ML-HSE06 gives ordered In₁.₅Al₀.₅TiSe₅ in Cm an estimated band gap of 1.01 eV.
ML-r2SCAN+U+rVV10 gives Rb₄Mn₂CoO₇ in P1̄ a formation energy of -1.75 eV per atom.